Properties predicted by machine learning for real and hypothetical materials (not first-principles results).

ML-r2SCAN with HSE06 band edges run on SiC in P3m1, P_{Si} defect, growth conditions giving the lowest defect formation energy (remark: further charges may be stable) finished: formation energy (E_F = E_g/2) = -0.09 eV